Properties predicted by machine learning for possibly hypothetical materials.

- Ba3NaGa2NiPd3 [I4mm]: ML-DFT (r2SCAN) bulk modulus 31.7 GPa
- V3Ni5Ag5P2O20 [Pnma]: ML-r2SCAN+rVV10 bulk modulus 129 GPa
- strontium zinc fluoride SrZnF6 [R-3m]: ML-DFT (r2SCAN) bulk modulus 67 GPa
- Bi4Nb10TcTeO36 [P1]: ML-DFT (r2SCAN) bulk modulus 93 GPa
- Sn3BiO2 [Immm]: ML-r2SCAN+rVV10 bulk modulus 50.8 GPa
- lanthanum gallium iridium phosphide La2Ga3IrP4 [P-4m2]: ML-DFT (r2SCAN) bulk modulus 96 GPa
- gallium carbide Ga3C [P-3m1]: ML-DFT (r2SCAN) bulk modulus 88 GPa
- calcium niobium silicide CaNb4Si4 [C2/m]: ML-DFT (r2SCAN) bulk modulus 152 GPa